# ML estimates for materials that may not exist (not first-principles results)

At the ML-r²SCAN+rVV10 with HSE06 band edges level, the LaBr3 (10-10)/ε-GaSe (0001) interface shows a valence offset (film less substrate) of -2.30 eV. According to ML-r²SCAN+rVV10 with HSE06 band edges, the AlInN2 (100) [wurtzite (11-20)]/Xe (110) interface has a valence offset (film less substrate) of 2.48 eV. At the ML-r²SCAN+rVV10 with HSE06 band edges level, the SiO2 (001) (P41212)/hexagonal MoTe2 (0001) interface shows a valence offset (film less substrate) of -3.84 eV. At the ML-r²SCAN+rVV10 with HSE06 band edges level, the NdScO3 (001)/cubic La2O3 (110) interface (remark: 4f levels left out) shows a valence offset (film less substrate) of -0.11 eV. According to ML-r²SCAN+rVV10 with HSE06 band edges, the ZnSe (110)/SrS (100) interface has a valence offset (film less substrate) of 0.38 eV. According to ML-r²SCAN+rVV10 with HSE06 band edges, I-42d AgGaSe2(101) on P63/mmc ScAl3C3(0001) has a valence offset (film less substrate) of -1.12 eV. According to ML-r²SCAN+rVV10 with HSE06 band edges, the BaS (100)/Lu2O3 (110) interface has a valence offset (film less substrate) of 1.23 eV. According to ML-r²SCAN+rVV10 with HSE06 band edges, the Sr2NBr (10-14)/CaMg2N2 (10-11) interface, lattice match 2 has a valence offset (film less substrate) of -0.33 eV. According to ML-r²SCAN+rVV10 with HSE06 band edges, the SrMg2As2 (0001)/ZrSe2 (0001) interface has a valence offset (film less substrate) of 0.52 eV. At the ML-r²SCAN+rVV10 with HSE06 band edges level, the Sb2Te2Se (0001)/Sr2ZnN2 (110) interface shows a valence offset (film less substrate) of 0.08 eV. According to ML-r²SCAN+rVV10 with HSE06 band edges, the Si (100)/Li2Se (110) interface, lattice match 2 has a valence offset (film less substrate) of 1.95 eV. At the ML-r²SCAN+rVV10 with HSE06 band edges level, the Sr3BiN (110)/Th2N2Te (103) interface shows a valence offset (film less substrate) of 1.34 eV. According to ML-r²SCAN+rVV10 with HSE06 band edges, the Ba2PbO4 (001)/HoAuSn (110) interface (remark: 4f levels left out) has a valence offset (film less substrate) of -2.74 eV. According to ML-r²SCAN+rVV10 with HSE06 band edges, Fm-3m AgCl(100) on F-43m BeSe(111)A has a valence offset (film less substrate) of -0.99 eV. At the ML-r²SCAN+rVV10 with HSE06 band edges level, the AgCl (111)/ZnO (10-10) interface shows a valence offset (film less substrate) of 0.46 eV. According to ML-r²SCAN+rVV10 with HSE06 band edges, the tetragonal GeO2 (110)/NaNO3 (0001) interface has a valence offset (film less substrate) of -0.70 eV. According to ML-r²SCAN+rVV10 with HSE06 band edges, the Sb2Se3 (101)/MgGeP2 (110) interface has a valence offset (film less substrate) of -0.07 eV. At the ML-r²SCAN+rVV10 with HSE06 band edges level, the WS2 (0001)/CaP (10-10) interface shows a valence offset (film less substrate) of -0.80 eV. According to ML-r²SCAN+rVV10 with HSE06 band edges, the KF (100)/BaWO4 (001) interface has a valence offset (film less substrate) of -1.12 eV. According to ML-r²SCAN+rVV10 with HSE06 band edges, the CaZn2P2 (0001)/CaCrO4 (110) interface has a valence offset (film less substrate) of 3.32 eV. According to ML-r²SCAN+rVV10 with HSE06 band edges, the Mg3Sb2 (0001)/RuAs2 (101) interface has a valence offset (film less substrate) of 0.06 eV. According to ML-r²SCAN+rVV10 with HSE06 band edges, F-43m AlSb(110) on 4H SiC(10-10) has a valence offset (film less substrate) of 0.98 eV. According to ML-r²SCAN+rVV10 with HSE06 band edges, the rhombohedral Ga2O3 (01-12)/SnO2 (101) interface has a valence offset (film less substrate) of -0.37 eV. At the ML-r²SCAN+rVV10 with HSE06 band edges level, the Ca2Ta2O7 (100)/RuSi (110) interface shows a valence offset (film less substrate) of -1.95 eV. According to ML-r²SCAN+rVV10 with HSE06 band edges, the Li3PO4 (100)/Ta2O5 (110) interface, lattice match 2 has a valence offset (film less substrate) of -0.73 eV. At the ML-r²SCAN+rVV10 with HSE06 band edges level, the RbErS2 (0001)/RbLuO2 (0001) interface, lattice match 2 (remark: 4f levels left out) shows a valence offset (film less substrate) of 0.48 eV. According to ML-r²SCAN+rVV10 with HSE06 band edges, the Zn2SnO4 (001) [spinel (100)]/GdInO3 (10-10) interface (remark: 4f levels left out) has a valence offset (film less substrate) of 0.26 eV. At the ML-r²SCAN+rVV10 with HSE06 band edges level, Pnma GeS(100) on F-43m BeSe(110) shows a valence offset (film less substrate) of 1.28 eV. According to ML-r²SCAN+rVV10 with HSE06 band edges, the TlAlF4 (001)/AlP (110) interface has a valence offset (film less substrate) of -0.92 eV. At the ML-r²SCAN+rVV10 with HSE06 band edges level, P63/mmc Zr2N2S(0001) on Pnma OSe(100) shows a valence offset (film less substrate) of 0.85 eV. According to ML-r²SCAN+rVV10 with HSE06 band edges, the BiO2 (100)/ScAlN2 (010) [wurtzite (10-10)] interface has a valence offset (film less substrate) of -1.05 eV. According to ML-r²SCAN+rVV10 with HSE06 band edges, the AlGaAs2 (100) [zincblende (110)]/TaON (100) interface has a valence offset (film less substrate) of 2.25 eV.